ML-r2SCAN gives Tb6SO12 (R-3) a bulk elastic modulus of 159 GPa.
ML-HSE06 + SOC gives the InxGa1−xSb (x = 0.125)/aluminum arsenide heterojunction grown on In0.125Al0.875Sb(001) (remark: this method failed a lab check) a VBO (In0.125Ga0.875Sb relative to AlAs) of 0.74 eV.
ML-r2SCAN+rVV10 predicts that SrH2Cl2 (C2/m) has a ΔE_f of -1.65 eV atom⁻¹.
ML-r2SCAN with HSE06 band edges predicts that InAlP2(001) contacted by vanadium diboride (remark: this method failed a lab check) has an n-type Schottky barrier of 1.05 eV.
ML-r2SCAN gives a neutral La vacancy in La3Ge3Si2 (Cmcm, #63) (lanthanum-rich environment) an energy of formation of 3.19 eV.
ML-HSE06 + SOC gives InAs0.5Sb0.5/In0.5625Al0.4375As on GaSb(001) (remark: this method failed a lab check) a VBO (InAs0.5Sb0.5 relative to In0.5625Al0.4375As) of 0.57 eV.
ML-r2SCAN+rVV10 gives a-La2O3-TiO2-HfO2 (31.2 mol% HfO2 and 25 mol% La2O3, balance TiO2) (remark: a learned potential made the glass) an elastic modulus of 103 GPa.
ML-r2SCAN+rVV10 predicts that a-Te56Ge23Sb21 (remark: a learned potential made the glass) has a density of 5.71 g/cm^3.
ML-r2SCAN+rVV10 with HSE06 band edges predicts that X1-La2SiO5(100) deposited on silica(001) [I-42d], coincidence cell 2 has a VBO (La2SiO5 relative to SiO2) of 1.94 eV.
ML-r2SCAN+rVV10 gives tetragonal strontium hydride chloride (001) on rhombohedral cesium oxide (0001) (remark: this method failed a lab check) a W_sep of 0.16 J m⁻².
ML-r2SCAN with HSE06 band edges gives germanium(110) contacted by gadolinium disilicide (remark: this method failed a lab check; 4f levels left out) an n-type Schottky barrier of 0.61 eV.
ML-r2SCAN gives Li2Sm3NbCu2S3O7 (I-4m2) a CBM effective mass of 1.40 m_e.
ML-r2SCAN gives amorphous Ni71Zr29 (remark: a learned potential made the glass) an E_form of -0.31 eV atom⁻¹.
ML-r2SCAN gives Ag3GeO4 (C2, #5) a ΔE_f of -0.75 eV atom⁻¹.
ML-r2SCAN predicts that Hf3IrRu2 (P4/mmm, #123) has an ω_p of 4.33 eV.
ML-r2SCAN+rVV10 predicts that C6H13NO3 (P-1) has a CBM effective mass of 4.3 m_e.
ML-r2SCAN gives amorphous Fe45Nb39Al16 oxide (remark: a learned potential made the glass) an ε_s of 17.3.
ML-r2SCAN predicts that a WReGe2(20-21) slab (P-6m2, #187) has a specific surface energy of 1.92 J m⁻².
ML-r2SCAN with HSE06 band edges gives Sb on the As site in AlGa3As4 (F-43m, #216) (at the allowed chemical potentials that minimize its formation energy) (remark: further charges may be stable) a formation energy with the Fermi level at midgap of 0.24 eV.
ML-PBEsol gives Mg13Ag12Be4Ge16 (I-43m, #217) a bulk elastic modulus of 72 GPa.
ML-r2SCAN+rVV10 predicts that a LiYMg2Te4(0001) slab (P-3m1, #164) has an IP of 4.38 eV.
ML-r2SCAN+rVV10 predicts that a-Ti53C47 (2.741 g/cc) (remark: a learned potential made the glass) has an elastic modulus of 286 GPa.
ML-r2SCAN predicts that I and W on each other's sites in WOI2 (P-1) (charge: 0) has an E_f (close antisite pair) of 5.63 eV.
ML-r2SCAN+rVV10 gives (C10H10N2)(C4O4) (I2_12_12_1, #24) a m_h of 6.3 m_e.